Machine-learning estimates for possibly hypothetical materials

Crystal & Method & Remark & Result \\
\hline
Ga₀.₂₅In₀.₇₅As/Hg₀.₁₂₅Zn₀.₃₁₂₅Mg₀.₅₆₂₅Se heterostructure grown on InP(110) & ML-HSE06 + spin-orbit coupling & this method failed a lab check & ΔEc (Hg₀.₁₂₅Zn₀.₃₁₂₅Mg₀.₅₆₂₅Se relative to In₀.₇₅Ga₀.₂₅As) 0.6 eV \\
Si/Ga₀.₈₇₅Al₀.₁₂₅As heterostructure grown on Al₀.₆₈₇₅Ga₀.₃₁₂₅As(001) & ML-HSE06 + spin-orbit coupling & this method failed a lab check & ΔEc (Al₀.₁₂₅Ga₀.₈₇₅As relative to Si) 0.7 eV \\
InAs/In₀.₁₈₇₅Al₀.₈₁₂₅As₀.₁₈₇₅P₀.₈₁₂₅ heterostructure grown on GaAs(001) & ML-HSE06 + spin-orbit coupling & this method failed a lab check & ΔEc (In₀.₁₈₇₅Al₀.₈₁₂₅As₀.₁₈₇₅P₀.₈₁₂₅ relative to InAs) 0.6 eV \\
In₀.₆₈₇₅Ga₀.₃₁₂₅As₀.₅P₀.₅/In₀.₃₁₂₅Al₀.₆₈₇₅As₀.₈₁₂₅Sb₀.₁₈₇₅ heterostructure grown on In₀.₂₅Ga₀.₇₅As(001) & ML-HSE06 + spin-orbit coupling & this method failed a lab check & ΔEc (In₀.₃₁₂₅Al₀.₆₈₇₅As₀.₈₁₂₅Sb₀.₁₈₇₅ relative to In₀.₆₈₇₅Ga₀.₃₁₂₅As₀.₅P₀.₅) 0.7 eV \\
GaAs/In₀.₅Al₀.₅As₀.₇₅P₀.₂₅ heterostructure grown on GaAs(001) & ML-HSE06 + spin-orbit coupling & this method failed a lab check & ΔEc (In₀.₅Al₀.₅As₀.₇₅P₀.₂₅ relative to GaAs) 0.2 eV \\
AlP/In₀.₃₁₂₅Al₀.₅₆₂₅Ga₀.₁₂₅As₀.₃₁₂₅P₀.₆₈₇₅ heterostructure grown on GaAs(001) & ML-HSE06 + spin-orbit coupling & this method failed a lab check & ΔEc (In₀.₃₁₂₅Al₀.₅₆₂₅Ga₀.₁₂₅As₀.₃₁₂₅P₀.₆₈₇₅ relative to AlP) 0.5 eV \\
ZnTe₀.₃₁₂₅Se₀.₆₈₇₅/MgSe₀.₁₈₇₅S₀.₈₁₂₅ heterostructure grown on GaAs₀.₈₁₂₅P₀.₁₈₇₅(001) & ML-HSE06 + spin-orbit coupling & this method failed a lab check & ΔEc (MgS₀.₈₁₂₅Se₀.₁₈₇₅ relative to ZnSe₀.₆₈₇₅Te₀.₃₁₂₅) 0.4 eV \\
Al₀.₅₆₂₅In₀.₄₃₇₅As/In₀.₃₇₅Al₀.₆₂₅As₀.₈₇₅Sb₀.₁₂₅ heterostructure grown on AlP₀.₆₂₅Sb₀.₃₇₅(001) & ML-HSE06 + spin-orbit coupling & this method failed a lab check & ΔEc (In₀.₃₇₅Al₀.₆₂₅As₀.₈₇₅Sb₀.₁₂₅ relative to In₀.₄₃₇₅Al₀.₅₆₂₅As) 0.0 eV \\
In0.125Al0.875As/InAs0.625P0.375 on Si0.25Ge0.75(001) & ML-HSE06 + spin-orbit coupling & this method failed a lab check & ΔEc (InAs₀.₆₂₅P₀.₃₇₅ relative to In₀.₁₂₅Al₀.₈₇₅As) -0.6 eV \\
Al₀.₁₂₅In₀.₈₇₅P/In₀.₈₁₂₅Ga₀.₁₈₇₅As₀.₁₈₇₅P₀.₈₁₂₅ heterostructure grown on GaAs(001) & ML-HSE06 + spin-orbit coupling & this method failed a lab check & ΔEc (In₀.₈₁₂₅Ga₀.₁₈₇₅As₀.₁₈₇₅P₀.₈₁₂₅ relative to In₀.₈₇₅Al₀.₁₂₅P) -0.2 eV \\
Al₀.₄₃₇₅In₀.₅₆₂₅As/In₀.₈₁₂₅Ga₀.₁₈₇₅As₀.₈₇₅Sb₀.₁₂₅ heterostructure grown on InAs(001) & ML-HSE06 + spin-orbit coupling & this method failed a lab check & ΔEc (In₀.₈₁₂₅Ga₀.₁₈₇₅As₀.₈₇₅Sb₀.₁₂₅ relative to In₀.₅₆₂₅Al₀.₄₃₇₅As) -0.5 eV \\
Al0.4375Ga0.5625Sb/MgSe0.75Te0.25 on InAs(110) & ML-HSE06 + spin-orbit coupling & this method failed a lab check & ΔEc (MgSe₀.₇₅Te₀.₂₅ relative to Al₀.₄₃₇₅Ga₀.₅₆₂₅Sb) -0.1 eV \\
Ga₀.₉₃₇₅In₀.₀₆₂₅N/In₀.₁₈₇₅Al₀.₆₈₇₅Ga₀.₁₂₅N heterostructure grown on GaN(0001) & ML-HSE06 + spin-orbit coupling & this method failed a lab check & ΔEc (In₀.₁₈₇₅Al₀.₆₈₇₅Ga₀.₁₂₅N relative to In₀.₀₆₂₅Ga₀.₉₃₇₅N) 0.4 eV \\
GaP0.25Sb0.75/AlAs0.4375Sb0.5625 on GaSb(001) & ML-HSE06 + spin-orbit coupling & this method failed a lab check & ΔEc (AlAs₀.₄₃₇₅Sb₀.₅₆₂₅ relative to GaP₀.₂₅Sb₀.₇₅) 0.4 eV \\
Al₀.₀₆₂₅Ga₀.₉₃₇₅As₀.₃₁₂₅P₀.₆₈₇₅/AlP heterostructure grown on GaAs(001) & ML-HSE06 + spin-orbit coupling & this method failed a lab check & ΔEc (AlP relative to Al₀.₀₆₂₅Ga₀.₉₃₇₅As₀.₃₁₂₅P₀.₆₈₇₅) -0.5 eV \\
Al₀.₈₇₅Ga₀.₁₂₅As₀.₁₈₇₅P₀.₈₁₂₅/Ga₀.₆₈₇₅In₀.₃₁₂₅Sb heterostructure grown on AlP(001) & ML-HSE06 + spin-orbit coupling & this method failed a lab check & ΔEc (In₀.₃₁₂₅Ga₀.₆₈₇₅Sb relative to Al₀.₈₇₅Ga₀.₁₂₅As₀.₁₈₇₅P₀.₈₁₂₅) -0.1 eV \\